Machine-learning estimates, not calculations

titanium nitride (100)/zirconium dodecaboride (110) interface; ML-r2SCAN+rVV10; ideal work of separation 2.31 J m⁻²
dicobalt boride (211)/IrGe(001) interface; ML-r2SCAN+rVV10; ideal work of separation 3.34 J m⁻²
ditungsten carbide (101)/dititanium nitride (110) interface; ML-r2SCAN+rVV10; ideal work of separation 6.46 J m⁻²
HfW₂(111)/hexagonal niobium nitride (101̄0) interface; ML-r2SCAN+rVV10; ideal work of separation 4.05 J m⁻²
copper(100)/thallium indium disulfide (101̄0) interface; ML-r2SCAN+rVV10 (remark: this method failed a lab check: work of separation); ideal work of separation 1.25 J m⁻²
AuSn(101̄0)/gold(110) interface; ML-r2SCAN+rVV10; ideal work of separation 1.68 J m⁻²
indium(110)/tantalum trisulfide (102̄) interface; ML-r2SCAN+rVV10; ideal work of separation 0.46 J m⁻²
zirconium triselenide (001)/scandium vanadate (101) interface; ML-r2SCAN+rVV10; ideal work of separation 0.37 J m⁻²